{"compound": "melt-quenched amorphous silicon yttrium oxide (Si0.72Y0.28O1.86)", "method": "ML-r²SCAN", "remark": "a learned potential made the glass", "formation energy [eV/atom]": -3.15}
{"compound": "melt-quenched amorphous SiScTiTaON (23 at.% Si, 9.6 at.% Sc, 3.5 at.% Ti, 2.3 at.% Ta, 38.8 at.% O and 22.8 at.% N)", "method": "ML-r²SCAN", "remark": "a learned potential made the glass", "formation energy [eV/atom]": -2.36}
{"compound": "amorphous As23Mg13Ge8S56", "method": "ML-r2SCAN+D3", "remark": "a learned potential made the glass", "formation energy [eV/atom]": -0.41}
{"compound": "melt-quenched amorphous Sb-Se-As-Te-Ga (20 at.% Se, 18 at.% As, 15 at.% Te and 8 at.% Ga, balance Sb)", "method": "ML-r2SCAN+D3", "remark": "a learned potential made the glass", "formation energy [eV/atom]": -0.08}